Estimated by a model fitted to DFT

C2/m Nb6C5(11-1) on Cmce CoGe2(110)
functional: ML-r2SCAN+rVV10
work per unit area to separate the interface into two free surfaces: 3.5 J/m²

Pt2Si(112) deposited on W2B(211)
functional: ML-r2SCAN+rVV10
work per unit area to separate the interface into two free surfaces: 3.9 J/m²

AlB2-type YSi2(10-11) deposited on Ni2B(110)
functional: ML-r2SCAN+rVV10
work per unit area to separate the interface into two free surfaces: 3.6 J/m²

Fm-3m Pt(111) on R-3m RbYS2(10-14)
functional: ML-r2SCAN+rVV10
remark: this method failed a lab check: work of separation
work per unit area to separate the interface into two free surfaces: 1.3 J/m²

ZrRu(110) deposited on Sb2Se3(101)
functional: ML-r2SCAN+rVV10
remark: this method failed a lab check: work of separation
work per unit area to separate the interface into two free surfaces: 2.5 J/m²

Bi2Ru2O7(110) deposited on ScNbO4(110)
functional: ML-r2SCAN+rVV10
remark: this method failed a lab check: work of separation
work per unit area to separate the interface into two free surfaces: 2.3 J/m²

Re(10-10) deposited on PbCl2(001)
functional: ML-r2SCAN+rVV10
remark: this method failed a lab check: work of separation
work per unit area to separate the interface into two free surfaces: 1.1 J/m²

Ti2GaC(0001) deposited on Rb2SnCl6(111)
functional: ML-r2SCAN+rVV10
remark: this method failed a lab check: work of separation
work per unit area to separate the interface into two free surfaces: 2.5 J/m²

YIr2(111) deposited on PrB6(111)
functional: ML-r2SCAN+rVV10
work per unit area to separate the interface into two free surfaces: 2.9 J/m²

V8N(100) deposited on rhombohedral GeTe(11-20)
functional: ML-r2SCAN+rVV10
remark: this method failed a lab check: work of separation
work per unit area to separate the interface into two free surfaces: 3 J/m²

SrCaSn(100) deposited on BaTe(100)
functional: ML-r2SCAN+rVV10
work per unit area to separate the interface into two free surfaces: 0.8 J/m²

TaO2(100) deposited on ZnGeO3(0001)
functional: ML-r2SCAN+rVV10
remark: this method failed a lab check: work of separation
work per unit area to separate the interface into two free surfaces: 0.6 J/m²